compound; space group; method; result
RaAlF₅; C2/c; ML-DFT-HSE06; estimated smallest direct gap 9.09 eV
Sc₃Fe₁₃Cu₈Si₇; Fm-3m; ML-DFT-r2SCAN; DOS at the Fermi level 0.548 per eV per atom